Machine-learning estimates for possibly hypothetical materials (not simulated directly)

Compound & Space group & Case & Theory & Remark & Result \\
\hline
SnSbTe$_3$ & P2$_1$/m & - & ML-r2SCAN+rVV10 & - & plasma frequency 2.50 eV \\
cadmium selenide & P6$_3$mc & hydrogen in an interstitial position & an ML model of the study of a defect (r2SCAN, against HSE06's band edges) & further charges may be stable & defect formation energy at mid-gap under the most favorable growth conditions 1.42 eV \\
Sr$_4$NaSiS$_4$ & Ccce & - & ML-r²SCAN & - & m$_e$* 0.56 m_0 \\
TcCd$_{15}$O$_8$Te$_8$ & Imma & oxygen vacancy diffusion, path: the easiest & ML-r2SCAN on a learned potential's paths & - & migration energy 1.35 eV \\
Ga$_6$MgSiO$_{12}$ & R-3 & temperature: 300 & ML-r2SCAN+D4 & - & isotropic average of the lattice thermal conductivity tensor at 300 K without isotopic disorder (phonon Boltzmann equation, r2SCAN meta-GGA) 10.6 W/(m K) \\
amorphous Zr92Y4Al4 oxynitride with 50% N & - & - & ML-r2SCAN+rVV10 & a learned potential made the glass & E$_{form}$ -2.61 eV per atom \\
monolayer h-BN on AuAl2(111) & - & - & ML-r2SCAN+rVV10 with HSE06 band edges & this method failed a lab check & Φ$_{Bn}$ 2.41 eV \\
W$_2$BiCuO$_8$ & C2/c & oxygen-site nitrogen & ML-DD-RSH-CAM & further charges may be stable & trap level E$_t$ − E$_v$ (-1/0) 1.39 eV \\
BiAl3YSbTe5 & R3 & - & ML-r2SCAN and r2SCAN+rVV10 & - & static ε$_r$ 12.8 \\
GaRh$_2$Ba$_2$ & C2/c & - & ML-r²SCAN & - & estimated electronic band gap 0.00 eV \\
MnBi$_2$S$_4$ & C2/m & bismuth-site zinc, in the growth that favours it most & ML-r2SCAN with HSE06 band edges & further charges may be stable & ΔH$_f$ (E$_F$ = E$_{VBM}$ + E$_g$/2) 0.62 eV \\
HgAg$_2$I$_2$ & R-3m & - & ML-r2SCANh & - & estimated electronic band gap 2.23 eV \\